This document contains no calculations or measurements, only machine-learned estimates of what each named method would give. Some random noise has been added.

Modelling SiGe containing the Ag_Ge substitutional defect and substitutional W on the Si site as nearest neighbours with surrogate HSE06, one finds that the binding energy (cost of moving the two defects far apart, all species neutral) is about 0.9 eV.
Estimated neutral-state binding energy for a pair of adjacent defects in germanium comprising substitutional Cr on the Ge site and the N_Ge substitutional defect (surrogate HSE06): 2.1 eV.
For a complex of one Bi atom in place of a host O atom and a single Au atom replacing In at nearest-neighbour separation in In2O3 (Ia-3) (remark: all defects neutral), the binding energy at the surrogate HSE06 level of theory is 2.4 eV.
Going by surrogate r2SCAN+rVV10, the interfacial work of separation for the Tl(0001)/scheelite-type BaWO4(001) junction incorporating 1.08 ML of C (remark: this method failed a lab check: a work of adhesion's change between two substrates) should be 0.3 J/m².
In this work, the neutral binding energy (referenced to the two isolated neutral defects, positive if pairing is favoured) for β-Ga2O3 with the Y_Ga substitutional defect sitting right next to a vacant O site at the surrogate HSE06 level is about -0.2 eV.
The surrogate r2SCAN prediction for the interfacial work of separation (both surfaces relaxed, impurity retained by the one that binds it more strongly) of Al-ended Ti2AlC(0001) (211 MAX structure) covered first with 10.3 N atoms per square nanometre and then with Ag(001) (remark: not checked against measurements) is 1.97 J/m².
Going by surrogate HSE06, the association energy (energy released on pairing, with all species neutral) for Ta at an interstitial site paired with the As_S substitutional defect at nearest-neighbour distance in bulk 2H-MoS2 should be about 1.54 eV.
The predicted relaxed separation energy per unit area for Pt(111) deposited over 1.2e15 atoms/cm² of F on CeO2(111) (fluorite structure) (remark: this method failed a lab check: a work of adhesion's change between two substrates), using surrogate r2SCAN+rVV10, is 1.7 J/m².
Turning to the TiN(001)-on-CoSi(110) (FeSi structure) interface carrying 0.08 ML of Mg (remark: not checked against measurements), the surrogate r2SCAN work of separation (relaxed, with the impurity staying on whichever surface gives the lower energy) amounts to 0.7 J/m2.
What does surrogate r2SCAN give for the segregation energy per dopant atom of the ErSi/Si(110) interface with a substitutional As atom (remark: an idealized interface)? about -0.7 eV.
Q: What is the surrogate r2SCAN interface segregation energy (lowest-energy interface site minus semiconductor bulk site) for interstitial Mn at the interface that SiGe(001) forms with LaGe (remark: an idealized interface)? A: about -1.98 eV.
The short answer is that the surrogate HSE06 binding energy (cost of moving the two defects far apart, all species neutral) for the nearest-neighbour pair of the In_N substitutional defect and the Pt_i defect in Si2N2O is about 6.9 eV.
When the nearest-neighbour pair of one Pd atom in an interstitial position and one Ru atom in an interstitial position in α-Al2O3 is treated with surrogate HSE06, the defect binding energy (pair and separate parts all uncharged, positive means bound) is 1.46 eV.
For one Mn atom in place of a host Si atom paired with a single Al atom replacing Si at nearest-neighbour distance in SiGe, ordered as zinc blende (the real alloy is random) (remark: all defects neutral), the defect-defect binding energy at the surrogate HSE06 level of theory is 0.8 eV.
Within surrogate r2SCAN+rVV10, the work of separation (relaxed separated slabs minus the joined interface, per unit area, with the impurity on its preferred side) for an overlayer of Sn(100) on tugarinovite-type MoO2(010) with 4.7e14 C atoms per square centimetre at the buried interface (remark: this method has passed no lab check, and failed one on pairs that react) comes to 0.31 J/m2.
Our surrogate HSE06 estimate of the complex binding energy (sum of the two neutral formation energies minus that of the neutral pair) for the 1NN complex of a single Mn interstitial with an interstitial F atom in zinc-blende GaP is 1.86 eV.
Checked the surrogate HSE06 total binding energy (neutral cluster relative to all its separate neutral parts, positive if bound) for the vacancy-centred B3CV cluster in germanium and got about 0.4 eV.
Method: surrogate HSE06; property: binding energy (separated minus paired, all defects neutral); structure: the nearest-neighbour configuration of one C atom in an interstitial position and a single Zr atom replacing Hf in HfO2 (Pca21); value: 0.8 eV.
